Predictions of a model fitted to DFT for real and hypothetical materials:

[ML-r²SCAN] yttrium niobium nickel silicide Y2NbNi3Si4 in P-4m2: formation energy with spin-orbit coupling = -0.82 eV/atom
[ML-r2SCAN+rVV10] RbTlSb5 in Cm: formation energy with spin-orbit coupling = -0.15 eV/atom
[ML-r2SCAN+rVV10] HfZnBiSbIr2 in Cm: formation energy with spin-orbit coupling = -0.41 eV/atom
[ML-r²SCAN] sodium platinum germanide Na2Pt2Ge in P-3m1: formation energy with spin-orbit coupling = -0.38 eV/atom
[ML-r2SCAN+rVV10] Rb2CeNp2As2Se4 in P3m1: formation energy with spin-orbit coupling = -1.57 eV/atom
[ML-r²SCAN] Sr12Hf6Zn3GaAu10 in Cmmm: formation energy with spin-orbit coupling = -0.51 eV/atom
[ML-r2SCAN+U] strontium iron neptunium oxide Sr2FeNpO6 in I4/m: formation energy with spin-orbit coupling = -2.98 eV/atom
[ML-r²SCAN] Au4B in Cmmm: formation energy with spin-orbit coupling = 0.15 eV/atom
[ML-r²SCAN] ordered Ba0.5Sr3.5SnPt in C2/c: formation energy with spin-orbit coupling = -0.65 eV/atom
[ML-r2SCAN+U] francium rubidium vanadium fluoride Fr2RbVF6 in R-3m: formation energy with spin-orbit coupling = -3.14 eV/atom
[ML-r²SCAN] GdFeO3-type BiRhO3: formation energy with spin-orbit coupling = -1.00 eV/atom
[ML-r2SCAN+rVV10] scandium palladium bismuth antimonide Sc2Pd4Bi3Sb in P-4m2: formation energy with spin-orbit coupling = -0.54 eV/atom